formula  space group  case  method  remark  result
K6Fe2Cu3Ni3F23  P-1, #2  -  ML-r²SCAN+rVV10  -  mean electron effective mass 7.0 m_e
a-Al2O3/Mo3Re interface  -  -  ML-r²SCAN  a learned potential made the glass; this method failed a lab check  effective work function 3.98 eV
Ba4Cd2PoTeO12  R3m, #160  -  ML-HSE06  -  estimated band gap 1.41 eV
ScRh2  P63/mmc, #194  (0001)-oriented surface  ML-r²SCAN  -  surface energy 2.08 J/m2
Zn2ReP4S3  Pmm2  -  ML-r²SCAN  -  hole mass 1.13 m_e
Pb4MgSeS4  I4/m, #87  -  ML-r²SCAN  -  static dielectric constant 111
bilayer ZrNI  -  -  ML-r²SCAN+rVV10  this method failed a lab check  work of separation 0.261 J/m²
In0.125Ga0.875As0.5P0.5/GaAs1−xPx (x = 0.375) interface on InP(001)  -  -  ML-HSE06 with spin–orbit coupling  this method failed a lab check  hole barrier from the first layer into the second -0.07 eV
W5Cu2  I4/mmm, #139  (110)-oriented surface  ML-r²SCAN  -  work function 4.95 eV
glassy (Ta2O5)0.639(ZnO)0.361  -  -  ML-r²SCAN with HSE06's shift  a learned potential made the glass; this method failed a lab check  estimated Tauc gap 4.70 eV
Cr3FeGe3P5Rh12  R-3m, #166  -  ML-r²SCAN  -  formation energy -0.54 eV/atom
Ti2CuN  Cmcm, #63  (010)-oriented surface  ML-r²SCAN  -  work function 4.76 eV
SrTi3Au5  Amm2, #38  -  ML-r²SCAN  -  bulk modulus 106 GPa
IrAsSe4  P-1, #2  -  ML-r²SCAN and r²SCAN+rVV10  -  electronic permittivity 10.9
Zr15InSN17  P4mm, #99  -  ML-PBEsol  -  estimated band gap 0.00 eV
Ac4Bi2O  I4/mmm, #139  -  ML-r²SCAN, from the Fermi surface  -  mean plasma frequency 2.70 eV
Ca6Ti9P2Pb2O31  P21/c, #14  -  ML-PBEsol  -  shear modulus 54 GPa
La6Gd2O11  Pm, #6  -  ML-r²SCAN  -  hole mass 2.22 m_e
YMg2Sn3  Pmm2  -  ML-r²SCAN  -  estimated band gap 0.00 eV
potassium yttrium pyrophosphate  P21/c, #14  at 300 K  ML-r²SCAN  -  isotopically pure lattice thermal conductivity 0.77 W/(m K)
cubic gallium antimonide (110) with a cubic scandium nitride (100) overlayer  -  -  ML-r²SCAN+rVV10 with HSE06 band edges  -  valence offset (film less substrate) -0.66 eV
bcc lithium(100) on top of orthorhombic molybdenum diphosphide (010)  -  -  ML-r²SCAN+rVV10  this method failed a lab check  work of separation 2.03 J/m²
glassy (HfO2)0.711(Nb2O5)0.111(MgO)0.178  -  -  ML-r²SCAN+rVV10  a learned potential made the glass  density 7.73 g/cm³
GaAs1−xSbx (x = 0.75)/AlxGa1−xAs (x = 0.875) interface on Sn(110)  -  -  ML-HSE06 with spin–orbit coupling  this method failed a lab check  electron barrier from the first layer into the second 0.13 eV